A fitted model's guesses (not first-principles results).

When CsPaP2 [No. 166] is calculated with ML-DFT-HSE06, the estimated smallest valence-to-conduction band separation at the same k-point is 2.04 eV. When Gd2W2O9 [No. 63] is calculated with ML-DFT-HSE06, the estimated smallest valence-to-conduction band separation at the same k-point is 3.87 eV. When BeZn2Sb2 [No. 137] is calculated with ML-DFT-HSE06, the estimated smallest valence-to-conduction band separation at the same k-point is 0.58 eV. When CsKPdF6 [No. 160] is calculated with ML-DFT-r2SCAN, the estimated smallest valence-to-conduction band separation at the same k-point is 2.78 eV. We ran ML-DFT-HSE06 on MgMnCl6 [No. 166] and found that its estimated smallest valence-to-conduction band separation at the same k-point is 2.14 eV. When O12H18N2Zn [No. 2] is calculated with ML-DFT-HSE06, the estimated smallest valence-to-conduction band separation at the same k-point is 5.79 eV. We ran ML-r2SCAN+rVV10 on Sr11H16N2O4S [P21] and found that its estimated smallest valence-to-conduction band separation at the same k-point is 3.31 eV. We ran ML-DFT-r2SCAN on Ra2ZnReO6 [No. 2] and found that its estimated smallest valence-to-conduction band separation at the same k-point is 0.24 eV. We ran ML-r2SCAN+rVV10 on C8H7IO2Ru [No. 2] and found that its estimated smallest valence-to-conduction band separation at the same k-point is 2.82 eV. When Ta2WMo2O14 [No. 1] is calculated with ML-r2SCAN+rVV10, the estimated smallest valence-to-conduction band separation at the same k-point is 2.63 eV. When CClOF3 [No. 36] is calculated with ML-DFT-HSE06, the estimated smallest valence-to-conduction band separation at the same k-point is 6.12 eV. When GdSnSbO6 [No. 149] is calculated with ML-DFT-HSE06, the estimated smallest valence-to-conduction band separation at the same k-point is 4.99 eV.